Estimates, from a fitted model

Ta0.25Ti2.75AlC — ML-estimated modulus of rigidity: 104 GPa
Ba0.97Sr0.03 — ML-estimated modulus of rigidity: 5.1 GPa
Eu2Ge2Zn — ML-estimated modulus of rigidity: 34.4 GPa
NbBe2 — ML-estimated modulus of rigidity: 100 GPa